# Values estimated by a neural network (not first-principles results)

In0.8125Al0.1875As/Cd0.25Mg0.75S0.6875Te0.3125 on InP(001) by ML-HSE06 + SOC (remark: this method failed a lab check) → hole barrier from the first layer into the second 0.88 eV